# Properties predicted by machine learning for real and hypothetical materials

ML-r²SCAN+U gives rhombohedral Sr$_{3}$CoScO$_{6}$ (R$\bar{3}$c, No. 167) a hole effective mass of 4.3 m_0.
ML-r²SCAN+U predicts that trigonal RbFe(TeO$_{4}$)$_{2}$ (P321, No. 150) has a hole effective mass of 7.6 m_0.
ML-r²SCAN+rVV10 gives monoclinic C$_{14}$H$_{18}$I$_{2}$N$_{2}$P$_{2}$ (P2$_{1}$, No. 4) a hole effective mass of 5.2 m_0.
ML-DFT (r2SCAN) gives Cs3Ag3P2S8 (I4/mmm) a hole effective mass of 1.54 m_0.
ML-DFT (r2SCAN) predicts that Ca3Sc4O9 (R3) has a hole effective mass of 4.0 m_0.
ML-r²SCAN+rVV10 gives monoclinic CsTl$_{2}$ClF$_{2}$ (P2$_{1}$/m, No. 11) a hole effective mass of 1.99 m_0.
ML-DFT (r2SCAN) gives monoclinic HfP$_{3}$O$_{9}$ (Cc, No. 9) a hole effective mass of 9.7 m_0.
ML-r²SCAN+rVV10 gives BaSe2F10 (Cmme) a hole effective mass of 5.1 m_0.
ML-r²SCAN+rVV10 predicts that monoclinic Ba$_{3}$Na$_{2}$Ca$_{3}$Ta$_{6}$O$_{15}$ (P2$_{1}$/c, No. 14) has a hole effective mass of 0.76 m_0.
ML-r²SCAN+rVV10 gives triclinic C$_{4}$H$_{6}$N$_{14}$Ni (P$\bar{1}$, No. 2) a hole effective mass of 6.7 m_0.
ML-DFT (r2SCAN) predicts that monoclinic TiGe$_{2}$Te$_{4}$S (Cc, No. 9) has a hole effective mass of 0.74 m_0.
ML-DFT (r2SCAN) predicts that monoclinic Ba$_{3}$SnPtO$_{12}$ (C2/c, No. 15) has a hole effective mass of 8.3 m_0.